# Neural-network predictions for possibly hypothetical materials

According to ML-r2SCAN+U, MnCoSnRu₃O₁₂ (No. 8) has a Poisson ratio of 0.310.
According to ML-r2SCAN+rVV10, BaScPdY (No. 160) has a Poisson ratio of 0.344.
At the ML-DFT-r2SCAN level, ZrPd₂Zn (No. 225) shows a Poisson ratio of 0.422.
At the ML-DFT-r2SCAN level, Sc₄MnPt₅ (No. 123) shows a Poisson ratio of 0.370.
At the ML-DFT-r2SCAN level, VZrIrGa (Pmmm) shows a Poisson ratio of 0.316.
According to ML-DFT-r2SCAN, Al10W2O19 (Cmc21) has a Poisson ratio of 0.285.
At the ML-DFT-r2SCAN level, Al₅Mo₃ (No. 25) shows a Poisson ratio of 0.258.
According to ML-DFT-r2SCAN, Zr₅Ni₄Pt (No. 38) has a Poisson ratio of 0.384.
At the ML-DFT-r2SCAN level, Y₁₆MnCu₄Ir₃ (No. 164) shows a Poisson ratio of 0.325.
According to ML-DFT-r2SCAN, Ti₄ZnIr₅ (No. 123) has a Poisson ratio of 0.330.
According to ML-DFT-r2SCAN, Ba₁₁Sr₂Mg₂In₂ (No. 166) has a Poisson ratio of 0.250.
According to ML-DFT-r2SCAN, Mn₄Ga₄AsIr₂Pd₉ (No. 6) has a Poisson ratio of 0.363.
At the ML-DFT-r2SCAN level, Hf₂Pt₃Al (No. 12) shows a Poisson ratio of 0.347.
At the ML-DFT-r2SCAN level, TiP (No. 109) shows a Poisson ratio of 0.228.
According to ML-DFT-r2SCAN, PdNb5Zn4 (P4/mmm) has a Poisson ratio of 0.362.
At the ML-DFT-r2SCAN level, PtAu7 (Fm-3m) shows a Poisson ratio of 0.430.
According to ML-r2SCAN+rVV10, ordered GeTe₀.₇₅S₀.₂₅ (No. 6) has a Poisson ratio of 0.223.
According to ML-r2SCAN+rVV10, Te₄H₂CsN₃O₄ (No. 14) has a Poisson ratio of 0.255.
According to ML-DFT-r2SCAN, Mg₂LaO₃ (No. 71) has a Poisson ratio of 0.243.
At the ML-DFT-r2SCAN level, Sc₂(TeO₃)₃ (No. 62) shows a Poisson ratio of 0.209.
According to ML-r2SCAN+rVV10, Bi2CrSbS6 (Pmn21) has a Poisson ratio of 0.260.
According to ML-DFT-r2SCAN, Y5In4O12 (P-3c1) has a Poisson ratio of 0.339.
According to ML-r2SCAN+rVV10, Mg₅Si₅As₇P (No. 19) has a Poisson ratio of 0.282.
According to ML-DFT-r2SCAN, Ba₄In₃Si₁₂Pd (No. 8) has a Poisson ratio of 0.261.
At the ML-DFT-r2SCAN level, Ni₅Pt₇ (No. 12) shows a Poisson ratio of 0.333.
According to ML-DFT-r2SCAN, Mg₄NiSi₄ (No. 12) has a Poisson ratio of 0.286.
At the ML-DFT-r2SCAN level, ZrCu4Ga (F-43m) shows a Poisson ratio of 0.379.
At the ML-DFT-r2SCAN level, Dy₁₂B₃C₃S₂O₂ (No. 82) shows a Poisson ratio of 0.227.
At the ML-r2SCAN+U level, Fe₃SnWF₁₅ (No. 1) shows a Poisson ratio of 0.221.
At the ML-r2SCAN+rVV10 level, Ga₂Ge₂O₆(C₂O₆) (No. 15) shows a Poisson ratio of 0.279.
According to ML-DFT-r2SCAN, SrPd₃Ge₇ (No. 167) has a Poisson ratio of 0.331.
According to ML-DFT-r2SCAN, Mn₃Al₂CoSi₂ (No. 225) has a Poisson ratio of 0.248.